Machine-learning estimates, not calculations

HfO2 (space group Pca21), Lu on Hf's site next to a vacancy of Hf by estimated HSE06 (remark: shallow levels aren't counted) -> transition level above valence band (-2/-3) 2.02 eV
α-gallium mononitride, Cr in an interstitial position paired with a Cu-on-Ga substitution by surrogate HSE06 (remark: shallow levels aren't counted) -> transition level above valence band (0/-1) 2.78 eV
ordered Hf0.5Zr0.5O2 (space group Pc), Zr-site vacancy paired with a Mn-on-Zr substitution, atomically ordered alloy by ML-estimated HSE06 (remark: shallow levels aren't counted) -> transition level above valence band (-2/-3) 2.05 eV
α-quartz silicon(IV) oxide, Ga-on-O substitution paired with an Ag-on-Si substitution by ML-predicted HSE06 (remark: shallow levels aren't counted) -> transition level above valence band (0/-1) 3.83 eV
4H-carborundum, Mg-on-Si substitution paired with an In-on-C substitution by ML-HSE06 (remark: shallow levels aren't counted) -> transition level above valence band (+1/0) 0.98 eV
rutile tin(IV) oxide, Te-on-O substitution paired with a Si-on-Sn substitution by estimated HSE06 (remark: shallow levels aren't counted) -> transition level above valence band (+2/0) 1.47 eV
alpha-aluminum(III) oxide (space group R-3c), C in an interstitial position paired with a Hf-on-Al substitution by surrogate HSE06 (remark: shallow levels aren't counted) -> transition level above valence band (-2/-3) 7.59 eV
Si2N2O (space group Cmc21), Mg on Si's site next to a vacancy of N by ML-predicted HSE06 (remark: shallow levels aren't counted) -> transition level above valence band (-1/-2) 5.17 eV
wurtzite aluminium nitride, P-on-Al substitution paired with a C-on-Al substitution by ML-HSE06 (remark: shallow levels aren't counted) -> transition level above valence band (+3/+1) 2.81 eV
ZB gallium monoarsenide, Na in an interstitial position paired with a Te-on-As substitution by ML-predicted HSE06 (remark: shallow levels aren't counted) -> transition level above valence band (+2/0) 1.25 eV
indium gallium zinc oxide (InGaZnO4) (space group P2/m), Se-on-O substitution paired with a P-on-Ga substitution, atomically ordered alloy by ML-predicted HSE06 (remark: shallow levels aren't counted) -> transition level above valence band (+4/+2) 0.21 eV
2H-WSe2 (space group P63/mmc), Mo on W's site next to Zn on W's site by surrogate HSE06 (remark: shallow levels aren't counted) -> transition level above valence band (-1/-2) 0.73 eV
zinc-blende GaP (space group F-43m), I on P's site next to interstitial F by ML-estimated HSE06 (remark: shallow levels aren't counted) -> transition level above valence band (+1/-1) 2.2 eV
cubic scandium sesquioxide (space group Ia-3), N in an interstitial position paired with a W-on-Sc substitution by estimated HSE06 (remark: shallow levels aren't counted) -> transition level above valence band (+5/+4) 0.86 eV
β-gallium sesquioxide (space group C2/m), H in an interstitial position paired with a Ni-on-Ga substitution by surrogate HSE06 (remark: shallow levels aren't counted) -> transition level above valence band (+1/0) 0.9 eV
ZrSiO4 (space group I41/amd), Lu on Zr's site next to Zn on Zr's site by ML-HSE06 (remark: shallow levels aren't counted) -> transition level above valence band (-2/-3) 1.63 eV
bixbyite In2O3 (space group Ia-3), Ag on In's site next to Sn on In's site by ML-estimated HSE06 (remark: shallow levels aren't counted) -> transition level above valence band (+1/0) 0.83 eV
diamond-cubic germanium (space group Fd-3m), Pd at a substitutional site paired with As at a substitutional site by ML-HSE06 (remark: shallow levels aren't counted) -> transition level above valence band (+1/0) 0.19 eV
β-Si3N4 (space group P63/m), C on N's site next to C on N's site by ML-predicted HSE06 (remark: shallow levels aren't counted) -> transition level above valence band (+1/0) 1 eV
C (space group Fd-3m), B on C's site next to Pt on C's site by ML-estimated HSE06 (remark: shallow levels aren't counted) -> transition level above valence band (-1/-2) 4.45 eV
c-boron nitride, Mn in an interstitial position paired with a C-on-B substitution by ML-estimated HSE06 (remark: shallow levels aren't counted) -> transition level above valence band (+3/+2) 1.3 eV
diamond cubic Si (space group Fd-3m), Cd on Si's site next to Pd on Si's site by ML-estimated HSE06 (remark: shallow levels aren't counted) -> transition level above valence band (+1/0) 0.13 eV
hexagonal La2O3 (space group P-3m1), N on O's site next to interstitial Fe by estimated HSE06 (remark: shallow levels aren't counted) -> transition level above valence band (+2/+1) 1.95 eV
HfSiO4 (space group I41/amd), Sb on Si's site next to Ti on Hf's site by ML-HSE06 (remark: shallow levels aren't counted) -> transition level above valence band (0/-2) 5 eV